A fitted model's guesses for materials that may not exist (not first-principles results):

When amorphous Zn47Se53 is calculated with ML-r2SCAN+rVV10 (remark: a learned potential made the glass), the elastic modulus (E) is 40 GPa.
When a-(Al2O3)0.519(SiO2)0.372(MgO)0.078(Sc2O3)0.031 is calculated with ML-DFT (r2SCAN) (remark: a learned potential made the glass), the ΔE_form is -3.1 eV atom⁻¹.